Surrogate-model predictions for known or invented materials (not first-principles results)

With ML-r2SCAN, quasi-harmonic to first order, we obtain for Rb2NaFeF6 in Fm-3m an average linear CTE at 300 K (r2SCAN) of 30 10⁻⁶/K. Calculations on a (11-1)-oriented surface of CrCd<sub>3</sub>O<sub>6</sub> in P2<sub>1</sub>/c with ML-r2SCAN meta-GGA yield a surface energy γ of 0.6 J/m2. With ML-r2SCAN meta-GGA, we obtain for In<sub>2</sub>GaFe<sub>3</sub> in P6<sub>3</sub>/mmc an estimated electronic band gap of 0.0 eV. Calculations on a NiRu electrode on amorphous ZrO<sub>2</sub>, interfacial oxygen 4.5 nm⁻² with ML-r2SCAN meta-GGA (remark: a learned potential made the glass; this method failed a lab check) yield an effective work function of 4.9 eV. Calculations on (Al<sub>2</sub>O<sub>3</sub>)<sub>0.587</sub>(B<sub>2</sub>O<sub>3</sub>)<sub>0.25</sub>(La<sub>2</sub>O<sub>3</sub>)<sub>0.087</sub>(HfO<sub>2</sub>)<sub>0.077</sub> glass with ML-r2SCAN meta-GGA (remark: a learned potential made the glass) yield a low-frequency dielectric constant of 9. Calculations on single-layer BiOCl supported on Ru(11-20) with ML-r2SCAN+rVV10 yield an ideal work of separation (unrelaxed) of 0.9 J/m2. With ML-HSE06 hybrid DFT, we obtain for C<sub>12</sub>H<sub>12</sub>CuN<sub>4</sub>O<sub>4</sub> in C2/c an estimated electronic band gap of 3.8 eV. Calculations on Rh<sub>2</sub>CoMgC in P4/mmm with ML-r2SCAN meta-GGA yield an incompressibility of 198 GPa.